# Neural-network predictions for materials that may not exist (not first-principles results)

When S on O's site in K4MgNp3O12 (Im-3m) is calculated with ML-HSE06 (remark: further charges may be stable), the (-1/0) CTL above the VBM is 3.0 eV.
We ran an ML model of the study of a defect (r²SCAN+rVV10, against HSE06's band edges, with one trapped carrier's self-interaction removed) on Se on Cl's site in (NH4)3CsSn4Cl12 (P1) (remark: further charges may be stable) and found that its defect formation energy E_f (EF at midgap, most favorable chemical potentials) is 0.5 eV.